Output of a DFT surrogate for materials that may not exist:

With ML-r2SCAN with HSE06's shift, we obtain for amorphous Zr70Mg30 oxide (remark: a learned potential made the glass; this method failed a lab check) an estimated optical band gap E_g from the Tauc plot of 5.2 eV. With ML-r2SCAN with HSE06's shift, we obtain for a-Ta₂O₅-Al₂O₃-ZrO₂ (13.1 mol% ZrO₂ and 12.1 mol% Al₂O₃, balance Ta₂O₅) (remark: a learned potential made the glass; this method failed a lab check) an estimated optical band gap E_g from the Tauc plot of 4.7 eV. Calculations on amorphous Sn83Zn7Co7In3 oxide with ML-r2SCAN with HSE06's shift (remark: a learned potential made the glass; this method failed a lab check) yield an estimated optical band gap E_g from the Tauc plot of 2.2 eV. Calculations on a-Te₄₁Sb₃₇As₂₂ with ML-r2SCAN with HSE06's shift (remark: a learned potential made the glass; this method failed a lab check) yield an estimated optical band gap E_g from the Tauc plot of 0.5 eV. Calculations on a-Si₀.₆₆Al₀.₁₇Y₀.₁₇O₀.₉N₀.₆₂ with ML-r2SCAN with HSE06's shift (remark: a learned potential made the glass; this method failed a lab check) yield an estimated optical band gap E_g from the Tauc plot of 4.9 eV. Calculations on amorphous Hf81Zr14Si5 oxynitride with 18% N with ML-r2SCAN with HSE06's shift (remark: a learned potential made the glass; this method failed a lab check) yield an estimated optical band gap E_g from the Tauc plot of 4.0 eV. With ML-r2SCAN with HSE06's shift, we obtain for a-ZrO₂-PbO-Bi₂O₃ (molar ratio 62.3:28.4:9.3) (remark: a learned potential made the glass; this method failed a lab check) an estimated optical band gap E_g from the Tauc plot of 3.4 eV. With ML-r2SCAN with HSE06's shift, we obtain for a-Se₅₆In₂₁As₁₆S₇ (remark: a learned potential made the glass; this method failed a lab check) an estimated optical band gap E_g from the Tauc plot of 1.5 eV. Calculations on a-ZrO₂-SiO₂ (44 mol% SiO₂, balance ZrO₂) with ML-r2SCAN with HSE06's shift (remark: a learned potential made the glass; this method failed a lab check) yield an estimated optical band gap E_g from the Tauc plot of 5.5 eV. With ML-r2SCAN with HSE06's shift, we obtain for amorphous Ga15Te85 (remark: a learned potential made the glass; this method failed a lab check) an estimated optical band gap E_g from the Tauc plot of 0.6 eV. Calculations on amorphous Ta66Hf19Zr15 oxide with ML-r2SCAN with HSE06's shift (remark: a learned potential made the glass; this method failed a lab check) yield an estimated optical band gap E_g from the Tauc plot of 4.7 eV. Calculations on a-Al₀.₇₈B₀.₂₂O₁.₂₅N₀.₁₇ with ML-r2SCAN with HSE06's shift (remark: a learned potential made the glass; this method failed a lab check) yield an estimated optical band gap E_g from the Tauc plot of 5.6 eV. With ML-r2SCAN with HSE06's shift, we obtain for amorphous Hf41B34Co25 oxide (remark: a learned potential made the glass; this method failed a lab check) an estimated optical band gap E_g from the Tauc plot of 4.5 eV. Calculations on a-Si₀.₇₁Zr₀.₁₆Al₀.₁₃O₀.₇N₀.₈₂ with ML-r2SCAN with HSE06's shift (remark: a learned potential made the glass; this method failed a lab check) yield an estimated optical band gap E_g from the Tauc plot of 3.7 eV. With ML-r2SCAN with HSE06's shift, we obtain for amorphous Si43In22S35 (remark: a learned potential made the glass; this method failed a lab check) an estimated optical band gap E_g from the Tauc plot of 1.1 eV. With ML-r2SCAN with HSE06's shift, we obtain for amorphous Sb37S30Te33 (remark: a learned potential made the glass; this method failed a lab check) an estimated optical band gap E_g from the Tauc plot of 1.0 eV. Calculations on amorphous Si76Y14La10 oxynitride with 17% N with ML-r2SCAN with HSE06's shift (remark: a learned potential made the glass; this method failed a lab check) yield an estimated optical band gap E_g from the Tauc plot of 5.5 eV. Calculations on amorphous Hf47Mg43Ti10 oxide with ML-r2SCAN with HSE06's shift (remark: a learned potential made the glass; this method failed a lab check) yield an estimated optical band gap E_g from the Tauc plot of 4.5 eV. With ML-r2SCAN with HSE06's shift, we obtain for a-TeO₂-Nb₂O₅-ZrO₂ (molar ratio 70.2:17:12.9) (remark: a learned potential made the glass; this method failed a lab check) an estimated optical band gap E_g from the Tauc plot of 3.7 eV. Calculations on a-Ta₂O₅-ZrO₂-MgO (molar ratio 43.9:36:20.1) with ML-r2SCAN with HSE06's shift (remark: a learned potential made the glass; this method failed a lab check) yield an estimated optical band gap E_g from the Tauc plot of 4.8 eV. With ML-r2SCAN with HSE06's shift, we obtain for amorphous Zn66W23La11 oxide (remark: a learned potential made the glass; this method failed a lab check) an estimated optical band gap E_g from the Tauc plot of 3.8 eV. With ML-r2SCAN with HSE06's shift, we obtain for a-SiO₂-ZrO₂-Ta₂O₅ (molar ratio 69.1:26.2:4.7) (remark: a learned potential made the glass; this method failed a lab check) an estimated optical band gap E_g from the Tauc plot of 5.6 eV. With ML-r2SCAN with HSE06's shift, we obtain for amorphous B₂O₃-doped BaO (5.8 mol% B₂O₃) (remark: a learned potential made the glass; this method failed a lab check) an estimated optical band gap E_g from the Tauc plot of 3.6 eV. With ML-r2SCAN with HSE06's shift, we obtain for a-W₄₉Si₂₇As₂₄ (remark: a learned potential made the glass; this method failed a lab check) an estimated optical band gap E_g from the Tauc plot of 2.4 eV. Calculations on a-Si₀.₇₉Na₀.₂₁O₀.₄₃N₀.₈₄ with ML-r2SCAN with HSE06's shift (remark: a learned potential made the glass; this method failed a lab check) yield an estimated optical band gap E_g from the Tauc plot of 4.8 eV. With ML-r2SCAN with HSE06's shift, we obtain for amorphous Hf90Te10 oxynitride with 50% N (remark: a learned potential made the glass; this method failed a lab check) an estimated optical band gap E_g from the Tauc plot of 3.1 eV. Calculations on a-SnO₂-Al₂O₃-B₂O₃ (molar ratio 75.8:16.8:7.5) with ML-r2SCAN with HSE06's shift (remark: a learned potential made the glass; this method failed a lab check) yield an estimated optical band gap E_g from the Tauc plot of 2.9 eV. Calculations on a-Ga₂O₃-BaO (molar ratio 43.9:56.1) with ML-r2SCAN with HSE06's shift (remark: a learned potential made the glass; this method failed a lab check) yield an estimated optical band gap E_g from the Tauc plot of 3.9 eV. With ML-r2SCAN with HSE06's shift, we obtain for a-TiO₂-HfO₂-TeO₂-PbO (molar ratio 61:25:7:7) (remark: a learned potential made the glass; this method failed a lab check) an estimated optical band gap E_g from the Tauc plot of 3.9 eV. With ML-r2SCAN with HSE06's shift, we obtain for amorphous Si42Hf33Pt25 oxynitride with 10% N (remark: a learned potential made the glass; this method failed a lab check) an estimated optical band gap E_g from the Tauc plot of 4.0 eV. With ML-r2SCAN with HSE06's shift, we obtain for a-Al₀.₆₅La₀.₁₉Zr₀.₁₆O₀.₉₄N₀.₄₂ (remark: a learned potential made the glass; this method failed a lab check) an estimated optical band gap E_g from the Tauc plot of 4.1 eV. With ML-r2SCAN with HSE06's shift, we obtain for a-Al₂O₃-MgO-P₂O₅ (molar ratio 58.1:29.1:12.8) (remark: a learned potential made the glass; this method failed a lab check) an estimated optical band gap E_g from the Tauc plot of 5.8 eV.